* SrCuMnO₃ (space group Cmcm, No. 63): ML-HSE06 estimated bandgap 1.91 eV
* ClMoSbTeS₂ (space group P2₁, No. 4), (1 0 0) surface plane: ML-r²SCAN+rVV10 surface formation energy 0.21 J/m2